Task: estimate the ML-r2SCAN meta-GGA result for MoCu2Zn in Fm-3m.
Answer: imaginary part of the interband dielectric function at 0.5 eV 40.7

Task: estimate the ML-r2SCAN meta-GGA result for CrMg₄Se₄ in No. 121.
Answer: tensile modulus 39.3 GPa